Estimates, from a fitted model

# ML-estimated bulk modulus B [gigapascals]; ML-estimated thermal conductivity [W/m·K]; ML-estimated Debye temperature [K]; ML-estimated rigidity [GPa]
HfNbAlC | 174, 27.7, 471, 112
Cs$_{2}$BaCr$_{2}$O$_{8}$ | 34.3, 1.33, 238, 15.6
Li$_{0.9}$Na$_{0.1}$Br | 25.2, 1.12, 251, 15.2
Ca0.98Fe0.02CO3 | 76, 2.68, 503, 35.3
CaBr | 28.4, 16.6, 220, 14.6
V$_{0.46}$Cr$_{0.54}$ | 191, 55, 478, 72
Cs$_{2}$MgC$_{2}$O$_{6}$ | 39.6, 1.66, 265, 18.2
RbLi4NbO5 | 69, 1.47, 477, 42.8
Y$_{3}$BrO$_{4}$ [Cmcm] | 97, 4.59, 383, 44.6
MgTlAg$_{3}$O$_{4}$ | 102, 1.78, 222, 23.4
K$_{3}$La$_{7}$O$_{12}$ [P$\bar{1}$] | 76, 1.94, 325, 36.3
Ba3SrAl10O19 | 96, 2.58, 480, 51
HfNbInC [P6$_{3}$/mmc] | 166, 24.7, 375, 91
Ag$_{2}$Sb | 73, 25.3, 186, 20.8
SrSc$_{2}$ | 31.4, 9.8, 241, 16.4
Sb$_{2}$Mo | 120, 7.6, 301, 65